formula  symmetry  method  RI at 589 nm
In3AsO6  Cmc2_1  ML-r²SCAN+rVV10 shifted to the HSE06 gap  2.18
Ba2PtPbO6  R-3m  ML-r²SCAN shifted to the HSE06 gap  2.73
ordered In0.875Al0.125As  P3m1  ML-r²SCAN+rVV10 shifted to the HSE06 gap  3.75
ScCsPo2  R-3m  ML-r²SCAN+rVV10 shifted to the HSE06 gap  3.61
Pb2VMnBr8  P6_3/mcm  ML-r²SCAN+U+rVV10 shifted to the HSE06 gap  2.18
ZnLiFrS2  I-4m2  ML-r²SCAN shifted to the HSE06 gap with spin–orbit coupling  2.21
ZrGe2P5H3N10O9  Cc  ML-r²SCAN+rVV10 shifted to the HSE06 gap  1.82
CrAl2La3O9  P-3m1  ML-r²SCAN+U shifted to the HSE06 gap  2.13
LaSbS4  I4_1/acd  ML-r²SCAN+rVV10 shifted to the HSE06 gap  2.73
Dy2Rb9Br3Cl12  Pm  ML-r²SCAN shifted to the HSE06 gap with spin–orbit coupling  1.64
VCrInF6  P312  ML-r²SCAN+U shifted to the HSE06 gap  1.72
GaBi3Se6  Cmc2_1  ML-r²SCAN+rVV10 shifted to the HSE06 gap  4.89